Neural-network predictions for possibly hypothetical materials (not simulated directly):

compound	space group	system	method	remark	result
Cu2CdSnSe2S2	Fmm2	Ni on Cu's site	ML-r2SCAN with HSE06 band edges	further charges may be stable	(+1/0) CTL above the VBM 0.6 eV
ML BiOCl supported on Ni(111)	-	-	ML-r2SCAN+rVV10	-	W$_{ad}$ (unrelaxed) 0.5 J m-2
Mg$_{8}$Te$_{7}$Ba	No. 216	-	ML-DFT (r2SCAN)	-	m$_{e}$* 0.3 m_e
TbTa8MoGa2	Cccm	(100) surface	ML-DFT (r2SCAN)	-	specific surface energy 2.2 J m-2